Surrogate-model predictions for possibly hypothetical materials:

1. LaMnHf11 (C2/m): ML-r2SCAN meta-GGA largest spin moment within a sphere 3.45 μB
2. Sc3Fe4B4 (Immm): ML-r2SCAN meta-GGA largest spin moment within a sphere 2.04 μB
3. YCr2Si2C (P4/mmm): ML-r2SCAN meta-GGA largest spin moment within a sphere 1.30 μB
4. Mn4Co2CuRh6 (P4mm): ML-r2SCAN meta-GGA largest spin moment within a sphere 3.72 μB
5. Hf2Cr3Ga (R-3m): ML-r2SCAN meta-GGA largest spin moment within a sphere 2.67 μB
6. Hf2MoMn4Si4 (Immm): ML-r2SCAN meta-GGA largest spin moment within a sphere 2.64 μB
7. Cr2Rh5Mo (Amm2): ML-r2SCAN meta-GGA largest spin moment within a sphere 2.65 μB
8. MnNb2Te4 (C2/m): ML-r2SCAN meta-GGA largest spin moment within a sphere 4.26 μB
9. Ba2GdUO6 (Fm-3m): ML-r2SCAN+U largest spin moment within a sphere 6.91 μB
10. SrNiNO5 (C2/c): ML-r2SCAN+U largest spin moment within a sphere 1.15 μB
11. Ti4VAl3 (Pmma): ML-r2SCAN meta-GGA largest spin moment within a sphere 1.88 μB
12. RuNbVO6 (P42nm): ML-r2SCAN+U largest spin moment within a sphere 1.27 μB
13. Cr4FeMoP2O14 (Pcca): ML-r2SCAN+U largest spin moment within a sphere 3.60 μB
14. Cu6TeCo (Pm-3): ML-r2SCAN meta-GGA largest spin moment within a sphere 1.89 μB
15. TlLiNpSe3 (Fdd2): ML-r2SCAN+rVV10 largest spin moment within a sphere 3.06 μB
16. Rh2VSi (Cmcm): ML-r2SCAN meta-GGA largest spin moment within a sphere 1.42 μB